Estimates for ideal, clean interfaces

Pnma SrRuO3(010) on Fd-3m MgIn2S4(100) by ML-r2SCAN+rVV10 (remark: this method failed a lab check: work of separation) -> interfacial work of separation 1.2 J/m^2
VB(001) on a TiSi<sub>2</sub>(001) (Cmcm) substrate by ML-r2SCAN+rVV10 -> interfacial work of separation 4.16 J/m^2
Nb(110)/Li<sub>2</sub>O(111) by ML-r2SCAN+rVV10 (remark: this method failed a lab check: a work of adhesion's change between two substrates) -> interfacial work of separation 0.66 J/m^2
SiO<sub>2</sub>(110) (I-42d) on a rhombohedral Ga<sub>2</sub>O<sub>3</sub>(01-12) substrate by ML-r2SCAN+rVV10 -> interfacial work of separation 1.48 J/m^2
Fm-3m TiN(100) on P63/mmc Ti2AlN(0001) by ML-r2SCAN+rVV10 -> interfacial work of separation 3.18 J/m^2
Fm-3m AcH2(110) on Im-3m Ir3Ge7(110) by ML-r2SCAN+rVV10 -> interfacial work of separation 2.03 J/m^2
Ag<sub>2</sub>BaS<sub>2</sub>(0001) on a Ca<sub>2</sub>PI(0001) substrate by ML-r2SCAN+rVV10 -> interfacial work of separation 0.31 J/m^2
InTe(111) on a CoGa<sub>3</sub>(111) substrate by ML-r2SCAN+rVV10 -> interfacial work of separation 1.35 J/m^2
WSi<sub>2</sub>(101) on a LaZn<sub>5</sub>(0001) substrate by ML-r2SCAN+rVV10 -> interfacial work of separation 2.62 J/m^2
Pd<sub>3</sub>Sn(110) on a MgAl<sub>2</sub>O<sub>4</sub>(100) substrate by ML-r2SCAN+rVV10 (remark: this method failed a lab check: work of separation) -> interfacial work of separation 1.32 J/m^2
Pt(110) on a CaBr<sub>2</sub>(110) substrate by ML-r2SCAN+rVV10 (remark: this method failed a lab check: work of separation) -> interfacial work of separation 0.86 J/m^2
Fd-3m Ge(100) on Fm-3m CaF2(110) by ML-r2SCAN+rVV10 -> interfacial work of separation 0.5 J/m^2
Pd(001)/K-terminated KMgF<sub>3</sub>(001) by ML-r2SCAN+rVV10 (remark: this method failed a lab check: a work of adhesion's change between two substrates) -> interfacial work of separation 0.42 J/m^2
Ti<sub>5</sub>Si<sub>4</sub>(001) on a PbTe(110) substrate by ML-r2SCAN+rVV10 (remark: this method failed a lab check: work of separation) -> interfacial work of separation 1.61 J/m^2
NdHg(110) on a BaWO<sub>4</sub>(001) substrate by ML-r2SCAN+rVV10 (remark: this method failed a lab check: work of separation) -> interfacial work of separation 0.89 J/m^2
LuMg(110) on a TmTl(111) substrate by ML-r2SCAN+rVV10 -> interfacial work of separation 2.01 J/m^2
K<sub>2</sub>SiF<sub>6</sub>(110) on a Na<sub>2</sub>PtO<sub>2</sub>(010) substrate by ML-r2SCAN+rVV10 -> interfacial work of separation 0.47 J/m^2
Cr(100) on a Ba<sub>3</sub>Nb<sub>2</sub>O<sub>8</sub>(0001) substrate by ML-r2SCAN+rVV10 (remark: this method failed a lab check: work of separation) -> interfacial work of separation 0.46 J/m^2
La<sub>10</sub>Si<sub>8</sub>O<sub>3</sub>(10-10) on a LaGaO<sub>3</sub>(110) substrate by ML-r2SCAN+rVV10 (remark: this method failed a lab check: work of separation) -> interfacial work of separation 1.63 J/m^2
Mg<sub>2</sub>Sn(111) on a Cu<sub>2</sub>CdGeSe<sub>4</sub>(001) substrate by ML-r2SCAN+rVV10 -> interfacial work of separation 0.75 J/m^2
Na(110) on a Cu<sub>6</sub>Sn<sub>5</sub>(100) substrate by ML-r2SCAN+rVV10 -> interfacial work of separation 1.25 J/m^2
Ca(001) on Ta-ended Ta2AlC(0001) (211 MAX structure) by ML-r2SCAN+rVV10 (remark: this method has passed no lab check, and failed one on pairs that react) -> interfacial work of separation 2.2 J/m^2
TaBO<sub>4</sub>(110) on a Cs<sub>2</sub>S(001) substrate by ML-r2SCAN+rVV10 -> interfacial work of separation 0.47 J/m^2
Au(001) on Pt-ended PtCoO2(0001) (delafossite structure) by ML-r2SCAN+rVV10 (remark: this method has passed no lab check, and failed one on pairs that react) -> interfacial work of separation 3.96 J/m^2